Machine-learning estimates, not calculations

surrogate r2SCAN+rVV10 predicts that RuAl(110) [Pm-3m] on TmAu(111) [Pm-3m] has a work of separation of 3.14 J/m². surrogate r2SCAN+rVV10 gives NdHg(110) [Pm-3m] on Mg(10-10) [P6<sub>3</sub>/mmc] a work of separation of 1.56 J/m². surrogate r2SCAN+rVV10 predicts that TbMg(100) [Pm-3m] on LaGa<sub>2</sub>(0001) [P6/mmm] has a work of separation of 2.47 J/m². surrogate r2SCAN+rVV10 gives rhombohedral barium hexafluorostannate (10-10) grown on B1 potassium iodide (100) a work of separation of 0.29 J/m². surrogate r2SCAN+rVV10 predicts that AgScSe<sub>2</sub>(10-10) [P-3m1] on Ag<sub>2</sub>BaSnS<sub>4</sub>(010) [I222] has a work of separation of 0.82 J/m². surrogate r2SCAN+rVV10 gives Ti<sub>5</sub>Se<sub>4</sub>(100) [I4/m] on PtTe<sub>2</sub>(0001) [P-3m1] a work of separation of 0.44 J/m². surrogate r2SCAN+rVV10 predicts that Rh(100) [Fm-3m] on Mg<sub>2</sub>Si(111) [Fm-3m] (remark: this method failed a lab check: work of separation) has a work of separation of 3.49 J/m². surrogate r2SCAN+rVV10 predicts that R-3m Bi2Se3(0001) on P4/nmm LiOH(001) has a work of separation of 0.18 J/m². surrogate r2SCAN+rVV10 predicts that TaSe<sub>3</sub>(001) [P2<sub>1</sub>/m] on Nb<sub>5</sub>Te<sub>4</sub>(100) [I4/m] has a work of separation of 0.94 J/m². surrogate r2SCAN+rVV10 gives LaPb<sub>3</sub>(111) [Pm-3m] on Pt<sub>3</sub>Te<sub>4</sub>(0001) [R-3m] a work of separation of 0.92 J/m². surrogate r2SCAN+rVV10 predicts that P-3m1 Ni2In3(01-11) on F-43m ZnTe(100) (remark: this method failed a lab check: work of separation) has a work of separation of 1 J/m². surrogate r2SCAN+rVV10 gives Al(110) [Fm-3m] on Cu<sub>2</sub>MgSiS<sub>4</sub>(010) [Pmn2<sub>1</sub>] (remark: this method failed a lab check: work of separation) a work of separation of 0.79 J/m².